These calculated values have been blurred a little, so none is exact

Within approximate HSE06 hybrid DFT, the Ca_Al–S_N complex in w-aluminum nitride is found to have a binding energy (positive if they attract) (Fermi level at the conduction band's bottom) of -0.18 eV.
S on Si's site next to a vacancy of Si in diamond cubic Si (space group Fd-3m) was studied in approximate HSE06 hybrid DFT, where its binding energy (positive if they attract) (S_Si(+1) + v_Si(0) → S_Si–v_Si(+1)) equals 2.28 eV.
Within approximate HSE06 hybrid DFT, the P_C–C_i complex in 4H-silicon carbide is found to have a binding energy (positive if they attract) (P_C(+1) + C_i(-2) → P_C–C_i(-1)) of 0.99 eV.
Within approximate HSE06 hybrid DFT, Ge on Al's site next to Hf on Al's site in alpha-Al2O3 (space group R-3c) is found to have a binding energy (positive if they attract) (Ge_Al(-1) + Hf_Al(0) → Ge_Al–Hf_Al(-1)) of 1.53 eV.
Sb on Ge's site next to a vacancy of Ge in diamond-cubic Ge (space group Fd-3m) was studied in approximate HSE06 hybrid DFT, where its binding energy (positive if they attract) (Sb_Ge(+1) + v_Ge(-4) → Sb_Ge–v_Ge(-3)) equals 1.39 eV.
The F_O–Sr_Hf complex in hafnium dioxide (HfO2) (space group Pca2_1) was studied in approximate HSE06 hybrid DFT, where its binding energy (positive if they attract) (Fermi level at mid-gap) equals 1.05 eV.
Within approximate HSE06 hybrid DFT, the Al_Si–F_i complex in quartz (silicon dioxide) (space group P3_221) (remark: Al_Si–F_i can rearrange into a lower defect; F_i(+1) can rearrange into a lower defect; F_i can rearrange into a lower defect) is found to have a binding energy (positive if they attract) (Al_Si(0) + F_i(+1) → Al_Si–F_i(+1)) of 0.76 eV.
N on P's site next to P on In's site in zinc-blende InP (space group F-43m) was studied in approximate HSE06 hybrid DFT, where its binding energy (positive if they attract) (Fermi level at mid-gap) equals 0.17 eV.
The Be_Al–O_As complex in zinc-blende aluminum arsenide was studied in approximate HSE06 hybrid DFT, where its binding energy (positive if they attract) (Fermi level at the conduction band's bottom) equals 0.22 eV.
Within approximate HSE06 hybrid DFT, the Al_Zr–La_Zr complex in baddeleyite (zirconium oxide) (remark: the host may rearrange around Al_Zr–La_Zr(0)) is found to have a binding energy (positive if they attract) (between neutral defects) of 1.8 eV.
Sr on Hf's site next to W on Hf's site in HfZrO4 (space group Pc) (an ordered alloy) was studied in approximate HSE06 hybrid DFT, where its binding energy (positive if they attract) (Sr_Hf(-2) + W_Hf(+2) → Sr_Hf–W_Hf(0)) equals 0.78 eV.
The C_N–C_N complex in wurtzite gallium(III) nitride (space group P6_3mc) was studied in approximate HSE06 hybrid DFT, where its binding energy (positive if they attract) (C_N(-1) + C_N(-1) → C_N–C_N(-2)) equals -0.92 eV.
Within approximate HSE06 hybrid DFT, the C_O–Cl_O complex in monoclinic gallia is found to have a binding energy (positive if they attract) (between neutral defects) of 0.51 eV.
Within approximate HSE06 hybrid DFT, the P_Ge–V_O complex in alpha-quartz germanium oxide (remark: the host may rearrange around P_Ge(-1)) is found to have a binding energy (positive if they attract) (Fermi level at the conduction band's bottom) of -0.2 eV.
Within approximate HSE06 hybrid DFT, the S_P–V_P complex in zinc-blende gallium(III) phosphide (space group F-43m) (remark: the host may rearrange around S_P–v_P(0); S_P–v_P can rearrange into a lower defect; v_P can rearrange into a lower defect) is found to have a binding energy (positive if they attract) (between neutral defects) of 1.77 eV.
Within approximate HSE06 hybrid DFT, the Be_B–Be_B complex in c-boron nitride (remark: a level of Be_B–Be_B(0) may be missing) is found to have a binding energy (positive if they attract) (between neutral defects) of 0.78 eV.